Machine-learning estimates, not calculations

Within ML-estimated r²SCAN+rVV10, I4/mcm Ta5Si3(211) on Cmcm CaAg(010) is found to have an interface separation energy of 2 J/m².

Within ML-estimated r²SCAN+rVV10, orthorhombic TaB (010) covered by tetragonal Nb5Se4 (110) is found to have an interface separation energy of 3.1 J/m².

Within ML-estimated r²SCAN+rVV10, cubic PbS (111) covered by tetragonal VNi3 (112) (remark: this method failed a lab check: work of separation) is found to have an interface separation energy of 1.1 J/m².

Within ML-estimated r²SCAN+rVV10, cubic HfRu (110) covered by cubic Ba3SnO (100) is found to have an interface separation energy of 1.9 J/m².

tetragonal SrAu2O4 (112) covered by cubic Sc3InN (100) was studied in ML-estimated r²SCAN+rVV10 (remark: this method failed a lab check: work of separation), where its interface separation energy equals 6.1 J/m².

R-3c Ti2O3(01-12) on Fm-3m Co(100) was studied in ML-estimated r²SCAN+rVV10, where its interface separation energy equals 2.6 J/m².

tetragonal Ba2ZrS4 (110) covered by hexagonal Cr2AlC (10-10) was studied in ML-estimated r²SCAN+rVV10 (remark: this method failed a lab check: work of separation), where its interface separation energy equals 0.9 J/m².

Within ML-estimated r²SCAN+rVV10, 6H SiC (0001)B covered by cubic NdMg2 (111) (remark: this method failed a lab check: work of separation) is found to have an interface separation energy of 3.8 J/m².

Within ML-estimated r²SCAN+rVV10, cubic LaTe (100) covered by cubic PtSn2 (111) is found to have an interface separation energy of 1.2 J/m².

Within ML-estimated r²SCAN+rVV10, hexagonal Cd (0001) covered by orthorhombic Ir2Si (001) is found to have an interface separation energy of 2.3 J/m².

Within ML-estimated r²SCAN+rVV10, Pnma Ir3Si4(100) on P-62m CaP(10-10) (remark: this method failed a lab check: work of separation) is found to have an interface separation energy of 2 J/m².

cubic LaZn (100) covered by hexagonal AuSn (10-10) was studied in ML-estimated r²SCAN+rVV10, where its interface separation energy equals 2.4 J/m².